Estimated by a model fitted to DFT

β-Ga₂O₃, Al incorporated on the Ga sublattice neighboring As incorporated on the Ga sublattice by ML-HSE06 (remark: shallow levels aren't counted) → (0/2+) defect level below the bottom of the conduction band 1.28 eV
monoclinic HfO2 (P21/c), As on Hf's site next to S on O's site by ML-HSE06 (remark: shallow levels aren't counted) → (5+/7+) defect level above the top of the valence band 0.49 eV
molybdenite (MoS₂) (P6₃/mmc), Zn incorporated on the Mo sublattice neighboring a Cu interstitial defect by ML-HSE06 → complex binding energy for Zn_Mo²⁻ + Cuᵢ⁺ -> (Zn_Mo-Cuᵢ)⁻ (positive if bound) 1.29 eV
wurtzite ZnO, B incorporated on the Zn sublattice neighboring a Mn interstitial defect by ML-predicted HSE06 → complex binding energy for B_Zn⁺ + Mnᵢ⁰ -> (B_Zn-Mnᵢ)⁺ (positive if bound) 0.9 eV